Estimates for ideal, clean interfaces

With ML-predicted r²SCAN+rVV10, we obtain for the cubic SrTl(100)/cubic LaZn(110) interface a work of separation of 1.62 J/m².
Calculations on Fm-3m CaS(100) on C2/c ZrMo2O8(001) with ML-predicted r²SCAN+rVV10 yield a work of separation of 0.56 J/m².
With ML-predicted r²SCAN+rVV10, we obtain for the cubic TiIr$_3$(100)/tetragonal Pd$_4$S(110) interface a work of separation of 5.03 J/m².
Calculations on the cubic LaB$_6$(111)/hexagonal Pt$_2$B(10-10) interface with ML-predicted r²SCAN+rVV10 yield a work of separation of 2.43 J/m².
Calculations on the Be(0001)–W-ended CuAl2-type W$_2$B(001) interface with ML-predicted r²SCAN+rVV10 (remark: this method has passed no lab check, and failed one on pairs that react) yield a work of separation of 4.82 J/m².
Calculations on Fm-3m Ir(100) on Pbam Bi2Al4O9(100) with ML-predicted r²SCAN+rVV10 (remark: this method failed a lab check: work of separation) yield a work of separation of 0.74 J/m².
With ML-predicted r²SCAN+rVV10, we obtain for the cubic LaPt$_2$(111)/wurtzite-derived Mg$_2$PN$_3$(100) interface (remark: this method failed a lab check: work of separation) a work of separation of 1.78 J/m².
Calculations on the orthorhombic CaZrO$_3$(010)/tetragonal Ba$_2$HfS$_4$(001) interface with ML-predicted r²SCAN+rVV10 yield a work of separation of 0.81 J/m².
Calculations on Fm-3m Pd(111) on P63/mmc MnTe(10-12) with ML-predicted r²SCAN+rVV10 (remark: this method failed a lab check: work of separation) yield a work of separation of 2.19 J/m².
With ML-predicted r²SCAN+rVV10, we obtain for the tetragonal InBi(001)/hexagonal Pt$_2$Si$_3$(0001) interface a work of separation of 1.48 J/m².
With ML-predicted r²SCAN+rVV10, we obtain for the tetragonal W$_2$B(211)/hexagonal LiO(10-10) interface (remark: this method failed a lab check: work of separation) a work of separation of 2.8 J/m².
With ML-predicted r²SCAN+rVV10, we obtain for the CuZn(110)–ZrO$_2$(111) (baddeleyite type) interface (remark: this method failed a lab check: a work of adhesion's change between two substrates) a work of separation of 0.9 J/m².
With ML-predicted r²SCAN+rVV10, we obtain for the Au(111)–rock salt-type KBr(001) interface (remark: this method failed a lab check: a work of adhesion's change between two substrates) a work of separation of 0.48 J/m².
Calculations on Cmcm CaAg(111) on Fm-3m DyH2(110) with ML-predicted r²SCAN+rVV10 yield a work of separation of 1.2 J/m².
Calculations on P-3m1 Ta2C(01-11) on Fd-3m ZrMo2(110) with ML-predicted r²SCAN+rVV10 yield a work of separation of 4.21 J/m².
With ML-predicted r²SCAN+rVV10, we obtain for the L12 ThRh$_3$(110)/cubic Lu$_2$Ti$_2$O$_7$(110) interface (remark: this method failed a lab check: work of separation) a work of separation of 1.62 J/m².